H-terminated diamond(100) with a Nb$_{3}$Sn overlayer by ML-r2SCAN => interfacial energy per unit area (γ$_{int}$) 1.65 J/m²
c-BN(110) with a RhAs overlayer by ML-r2SCAN => interfacial energy per unit area (γ$_{int}$) 3.70 J/m²
O-terminated diamond(110) with a VNi$_{2}$ overlayer by ML-r2SCAN => interfacial energy per unit area (γ$_{int}$) -1.84 J/m²
Sb on InGaAs2(110) by ML-r2SCAN => interfacial energy per unit area (γ$_{int}$) 0.51 J/m²